| crystal | space group | functional | result |
|---|---|---|---|
| Ir6Al2B | Fm-3m | ML-r²SCAN | hydrostatic bulk modulus 294 GPa |
| YAlSe2Br2 | P2/c | ML-r²SCAN | density 3.82 g/cm³ |
| ZnAl4As4S | R3m | ML-r²SCAN | largest longitudinal g 8 mV m/N |
| Mg15H19NO3Se | P-1 | ML-r²SCAN+rVV10 shifted to the HSE06 gap | refractive index at long wavelengths 1.86 |
| LiCuSiS3 | P2_1 | ML-r²SCAN | electron polaron mass 1.47 m_e |
| ZrCoAl5 | P4/mmm | ML-r²SCAN | elastic constant (C33) 245 GPa |
| Sc4Fe5Te4AuO2 | Cmcm | ML-r²SCAN | least unscreened plasma energy over polarisations 0.74 eV |
| Rb4Na2BiSb | Amm2 | ML-HSE06 | predicted least direct gap with spin-orbit coupling 0.37 eV |
| Sr2Mg2In2SiAu3 | C2/m | ML-r²SCAN | permittivity at 633 nm (ε2) 16.4 |
| Ti (0001)/BaWO4 (101) interface | - | ML-r²SCAN+rVV10 | spacing 1.75 Å |
| Mg2TiGeN4 | Pmn2_1 | ML-DD-r²SCANH with spin-orbit coupling | excess of the least direct gap over the band gap by DD-r2SCANH 0.166 eV |
| V2Rh5Ir | Amm2 | ML-r²SCAN | absorption of a small sphere in water (400 to 700 nm) 5.59 μm²/μm³ |